Machine-learning estimates, not calculations

Task: estimate the ML-predicted r2SCAN+rVV10 result for orthorhombic CoB(001) with a tetragonal WSi2(110) overlayer.
Answer: work of separation 4.13 J/m^2

Q: What does ML-predicted r2SCAN+rVV10 give for the quartz-type GeO2(0001)–Cu(111) interface (remark: this method failed a lab check: a work of adhesion's change between two substrates)?
A: The work of separation is 0.37 J/m^2.

Q: What does ML-predicted r2SCAN+rVV10 give for P63/mcm Zr5Si3(0001) on Fm-3m PbF2(111) (remark: this method failed a lab check: work of separation)?
A: The work of separation is 1.82 J/m^2.

Task: estimate the ML-predicted r2SCAN+rVV10 result for orthorhombic Cu2SnTe3(101) with a cubic LiZn(111) overlayer.
Answer: work of separation 1.37 J/m^2